Estimated by a model fitted to DFT

estimated r²SCAN+rVV10 gives Fm-3m CoSi2(110) on Pm-3m LaSn3(110) a work of separation (WoS) of 2 J m⁻².
estimated r²SCAN+rVV10 gives YCo5(0001) (P6/mmm) covered by Pb(100) (Fm-3m) a work of separation (WoS) of 2.3 J m⁻².
estimated r²SCAN+rVV10 gives CaCO3(10-11) (R-3c) covered by LiNbO2(0001) (P63/mmc) a work of separation (WoS) of 1.1 J m⁻².
estimated r²SCAN+rVV10 predicts that Nb3Ge(100) (Pm-3n) covered by ZrSiS(001) (P4/nmm) has a work of separation (WoS) of 2.3 J m⁻².
estimated r²SCAN+rVV10 gives Pt2Ge(10-11) (P-62m) covered by NbRu(111) (P4/mmm) a work of separation (WoS) of 4.3 J m⁻².
estimated r²SCAN+rVV10 predicts that Cr(100) (Im-3m) covered by Nb2Se(100) (C2/m) has a work of separation (WoS) of 2.3 J m⁻².
estimated r²SCAN+rVV10 gives BaHCl(001) (P4/nmm) covered by Be(0001) (P63/mmc) (remark: this method failed a lab check: work of separation) a work of separation (WoS) of 0.4 J m⁻².
estimated r²SCAN+rVV10 gives P63/mmc Ti2AlC(0001) on Fm-3m Rh(111) a work of separation (WoS) of 6 J m⁻².
estimated r²SCAN+rVV10 gives P-4m2 InGaAs2(100) [zincblende (110)] on Ama2 Sr2SnS4(100) a work of separation (WoS) of 0.6 J m⁻².
estimated r²SCAN+rVV10 gives Si(100) (Fd-3m) covered by GdSb(100) (Fm-3m) (remark: this method failed a lab check: work of separation) a work of separation (WoS) of 1.5 J m⁻².
estimated r²SCAN+rVV10 gives GaAs(110) (F-43m) covered by Co2MnGa(110) (Fm-3m) (remark: this method failed a lab check: work of separation) a work of separation (WoS) of 2.2 J m⁻².
estimated r²SCAN+rVV10 gives Ga2AsP(100) (P-4m2) [zincblende (110)] covered by BaTiO3(11-20) (R3m) a work of separation (WoS) of 1.3 J m⁻².
estimated r²SCAN+rVV10 predicts that CdO(100) (Fm-3m) covered by MgWO4(11-1) (P2/c) has a work of separation (WoS) of 1.1 J m⁻².
estimated r²SCAN+rVV10 predicts that Ar(111) (Fm-3m) covered by Bi2Ru2O7(111) (Fd-3m) (remark: this method failed a lab check: work of separation) has a work of separation (WoS) of 0.2 J m⁻².
estimated r²SCAN+rVV10 gives ZrB2(10-11) (P6/mmm) covered by CrO2(110) (P42/mnm) a work of separation (WoS) of 3.1 J m⁻².
estimated r²SCAN+rVV10 predicts that Fd-3m C(100) on I4/mmm Ba2ZrO4(001) has a work of separation (WoS) of 0.6 J m⁻².